ML estimates for possibly hypothetical materials:

## non-crystalline Mg/K-doped SiO2 (19 cation % Mg and 5 cation % K)
ML-r2SCAN+rVV10 results
remark: a learned potential made the glass
Young's modulus: 66 GPa

## non-crystalline Zr25.6Ti5.2Mg3.8O65.4
ML-r2SCAN+rVV10 results
remark: a learned potential made the glass
Young's modulus: 137 GPa

## non-crystalline Si31.1Y8.8O30.1N30.1
ML-r2SCAN+rVV10 results
remark: a learned potential made the glass
Young's modulus: 142 GPa

## non-crystalline In17.4Sn15.2Al4.4O63
ML-r2SCAN+rVV10 results
remark: a learned potential made the glass
Young's modulus: 120 GPa

## amorphous C71H29 at 2.521 g/cm³
ML-r2SCAN+rVV10 results
remark: a learned potential made the glass
Young's modulus: 403 GPa

## amorphous iron-cobalt-boron (38 at.% Fe, 33 at.% Co and 29 at.% B)
ML-r2SCAN results
remark: a learned potential made the glass; the modulus is about 15% above a fully relaxed glass's
Young's modulus: 201 GPa

## amorphous Si72B28 oxide
ML-r2SCAN+rVV10 results
remark: a learned potential made the glass
Young's modulus: 49.5 GPa

## non-crystalline tin-arsenic-selenium (26 at.% Sn, 13 at.% As and 61 at.% Se)
ML-r2SCAN+rVV10 results
remark: a learned potential made the glass
Young's modulus: 20.8 GPa

## amorphous In56Ge20Sn14Zn10 oxide
ML-r2SCAN+rVV10 results
remark: a learned potential made the glass
Young's modulus: 103 GPa

## non-crystalline Hf16B15.7Al3Zn2.6O62.7
ML-r2SCAN+rVV10 results
remark: a learned potential made the glass
Young's modulus: 105 GPa

## amorphous Hf59Ti21Ba20 oxide
ML-r2SCAN+rVV10 results
remark: a learned potential made the glass
Young's modulus: 102 GPa

## non-crystalline silicon-tellurium-selenium (25 at.% Si, 41 at.% Te and 34 at.% Se)
ML-r2SCAN+rVV10 results
remark: a learned potential made the glass
Young's modulus: 13.6 GPa

## amorphous Fe54Ta29Al12Zr5
ML-r2SCAN results
remark: a learned potential made the glass; the modulus is about 15% above a fully relaxed glass's
Young's modulus: 138 GPa

## non-crystalline Zr33.1La7.8O21.9N37.3
ML-r2SCAN+rVV10 results
remark: a learned potential made the glass
Young's modulus: 128 GPa

## non-crystalline Nb19Zr11.2O69.8
ML-r2SCAN+rVV10 results
remark: a learned potential made the glass
Young's modulus: 90 GPa

## non-crystalline Hf36.3Al1.5O36.7N25.5
ML-r2SCAN+rVV10 results
remark: a learned potential made the glass
Young's modulus: 166 GPa

## amorphous Zr33Sn27Si26Ga14 oxide
ML-r2SCAN+rVV10 results
remark: a learned potential made the glass
Young's modulus: 106 GPa

## amorphous In22S20Zn12Se46
ML-r2SCAN+rVV10 results
remark: a learned potential made the glass
Young's modulus: 32.1 GPa

## non-crystalline Ta8.6Ti8.3Si7.7Zr7.3O68.1
ML-r2SCAN+rVV10 results
remark: a learned potential made the glass
Young's modulus: 95 GPa

## non-crystalline iron-silicon-boron (45 at.% Fe, 42 at.% Si and 13 at.% B)
ML-r2SCAN results
remark: a learned potential made the glass; the modulus is about 15% above a fully relaxed glass's
Young's modulus: 181 GPa

## non-crystalline indium-arsenic-selenium (6 at.% In, 35 at.% As and 59 at.% Se)
ML-r2SCAN+rVV10 results
remark: a learned potential made the glass
Young's modulus: 17.3 GPa

## non-crystalline Si17.1Zr14.7Na3.1O65.1
ML-r2SCAN+rVV10 results
remark: a learned potential made the glass
Young's modulus: 81 GPa

## non-crystalline gallium-germanium-tellurium-selenium (8 at.% Ga, 35 at.% Ge, 16 at.% Te and 41 at.% Se)
ML-r2SCAN+rVV10 results
remark: a learned potential made the glass
Young's modulus: 26.2 GPa

## non-crystalline Si22.9Sr11.5Ba6.5O49.6N9.5
ML-r2SCAN+rVV10 results
remark: a learned potential made the glass
Young's modulus: 69 GPa

## non-crystalline Ti14.9W10.5Nb3.8O70.8
ML-r2SCAN+rVV10 results
remark: a learned potential made the glass
Young's modulus: 65 GPa

## non-crystalline germanium-antimony-tellurium-selenium (17 at.% Ge, 26 at.% Sb, 33 at.% Te and 24 at.% Se)
ML-r2SCAN+rVV10 results
remark: a learned potential made the glass
Young's modulus: 21.4 GPa

## non-crystalline Si24.5Y15.7O34.1N25.7
ML-r2SCAN+rVV10 results
remark: a learned potential made the glass
Young's modulus: 128 GPa

## non-crystalline zirconium-iron-hydrogen (66 at.% Zr, 21 at.% Fe and 13 at.% H, ρ = 2.957 g/cm³)
ML-r2SCAN+rVV10 results
remark: a learned potential made the glass
Young's modulus: 121 GPa

## non-crystalline germanium-arsenic-tellurium-selenium (30 at.% Ge, 29 at.% As, 22 at.% Te and 19 at.% Se)
ML-r2SCAN+rVV10 results
remark: a learned potential made the glass
Young's modulus: 26.2 GPa

## amorphous iron-chromium-boron (73 at.% Fe, 9 at.% Cr and 18 at.% B)
ML-r2SCAN results
remark: a learned potential made the glass; the modulus is about 15% above a fully relaxed glass's
Young's modulus: 165 GPa

## amorphous B54Te46 oxide
ML-r2SCAN+rVV10 results
remark: a learned potential made the glass
Young's modulus: 44.7 GPa

## non-crystalline C:H (3 at.% H, ρ = 2.949 g/cm³)
ML-r2SCAN+rVV10 results
remark: a learned potential made the glass
Young's modulus: 631 GPa